Zr2Ti4V3Ag2N3 (space group I4mm), (112) surface by ML-DFT (r2SCAN) -> WF 3.6 eV
WO3 (space group #11), hydrogen incorporated on the oxygen sublattice (HO) by ML-hybrid DFT (HSE06) (remark: further charges may be stable) -> acceptor level (0/-) above Ev 3.1 eV
Ga3SiPd11Pt2 (space group #63) by ML-DFT (r2SCAN) -> K0 183 GPa
HfH2(101) covered by CaF2(111) by ML-r2SCAN+rVV10 (remark: this method failed a lab check) -> work per unit area to separate the interface into two free surfaces 0.8 J m⁻²